Rough figures, taken from calculations and perturbed at random.

The metastable (2−/3−) CTL above the VBM for a vacancy–fluorine defect pair (V(Ti)–F(O)) in rutile (titanium(IV) oxide) (remark: sensitive to the host's soft mode; F_O–v_Ti can rearrange into a lower defect), according to approximate HSE06 hybrid DFT, is 0.38 eV.
Checked the approximate r2SCAN+rVV10 with HSE06 band edges conduction-band edge of Mg2NF above that of V2Se9 for I41/amd Mg2NF(101) on C2/c V2Se9(110) and got 0.83 eV.
We consider a Σ11(113) grain boundary in Ir with N at interstitial site 1 (2-fold supercell), for which the approximate r2SCAN (VASP, on a learned potential's structure, cutoff ev: 450, mesh ang: 32) per-defect segregation energy is 0.36 eV.
According to approximate r2SCAN with HSE06 band edges, the hole Schottky barrier for La3Al on amorphous SiO2 (remark: a learned potential made the glass; doubtful) equals 5.7 eV.
This section concerns interfacial P-site Te in the In0.5Al0.5P/In0.5Ga0.5P(001) heterostructure (1.55×10¹⁴ per cm²), whose E(P site, 1st atomic layer of In0.5Ga0.5P) − E(main interface site) in approximate HSE06 hybrid DFT is 0.04 eV.
The value we adopt for the approximate r2SCAN meta-GGA segregation energy E_seg from the AlN interior of interfacial Si occupying Al or Ga lattice sites in the AlN/GaN(0001) heterostructure (0.71×10¹⁴ per cm²) is -0.2 eV.
Checked the approximate HSE06 hybrid DFT interface segregation energy E_seg with respect to bulk Si for substitutional Tl on Ge or Si sites at the Si0.5Ge0.5/Si(111) interface (1.95×10¹⁴ per cm²) (remark: the alloy is an ordered stand-in) and got -0.25 eV.
